According to ML-DFT (r2SCAN), Ru2Mg4CuH13 [#194] has a m_h* (∥ c) of 4.1 mₑ. According to ML-r2SCAN+U shifted to the HSE06 gap, MnNi2GeO6 [#2] has an estimated offset of the absorption onset above the band gap of 0.171 eV. According to ML-r2SCAN+rVV10, MgF2 [#122] has an estimated minimum direct energy gap of 7.32 eV. According to ML-DFT (r2SCAN), the (0 0 1) facet of KYSeO3Cl2 [#2] has a mean in-plane tensile surface stress of 0.23 N/m. At the ML-DFT (r2SCAN) level, Bi2NdBrO4 [#218] (remark: 4f levels left out) shows an estimated direct band gap with SOC of 2.01 eV. At the ML-DFT (r2SCAN) level, Ba6OsRu2O12Cl2 [P-3m1] (at 300 K) shows a C_v-weighted anharmonic phonon linewidth as % of frequency of 3.87. According to ML-DFT (r2SCAN), AuNi3Ca2Sb4 [#155] has an interband part of Im ε(ω) at a photon energy of 1.5 eV of 13.1. According to ML-DFT (r2SCAN), Na4K2Si2S7 [#4] has an estimated minimum direct energy gap of 3.76 eV. According to ML-DFT (r2SCAN), Ni8Ru6Si4Sb5 [Cmmm] has a net magnetization of 0.021 T. At the ML-r2SCAN+rVV10 shifted to the HSE06 gap level, C2H2N6 [#14] shows a birefringence at 589 nm of 0.57. At the ML-DFT (r2SCAN) level, NbAlInSe5 [#12] shows a 650 nm reflectance of 33.6 %. At the ML-DFT (r2SCAN) level, ZrHfCu2Si4 [P4mm] shows an elastic modulus c33 of 199 GPa. According to ML-DFT (r2SCAN), MnLi4Te4 [#164] has a density of states at the Fermi level of 0.306 per eV per atom. At the ML-DFT (r2SCAN) level, Sn3InSr4 [#25] shows a T_vis of a 10 nm film of 27.9 %. According to ML-DFT (r2SCAN), ErIrB [#43] has a smallest eigenvalue of the unscreened plasma frequency tensor of 2.34 eV. According to ML-DFT (r2SCAN), Cd2Li2O3 [#12] (300 K) has a lattice contribution to the thermal conductivity of 4.7 W/m·K.